Estimated by a model fitted to DFT

crystal; symmetry; case; theory; remark; result
3C-carborundum; -; Va_Si-mediated Zn_Si diffusion, charge state -2; ML-estimated r2SCAN meta-GGA; -; migration barrier 3.97 eV
HfO2; Pca21; K on Hf's site next to interstitial O; ML-estimated HSE06 hybrid DFT; shallow levels aren't counted; donor level (+1/0) above E_v 1.17 eV
α-aluminium oxide; -; Ca_Al–Li_Al pair; ML-predicted HSE06 hybrid DFT; -; binding energy (isolated defects minus complex) for Ca_Al[0] + Li_Al[0] -> (Ca_Al-Li_Al)[0] 1.48 eV
monoclinic ZrO2; P21/c; Ga on Zr's site next to S on O's site; surrogate HSE06 hybrid DFT; shallow levels aren't counted; transition level (+5/+3) above E_v 1.04 eV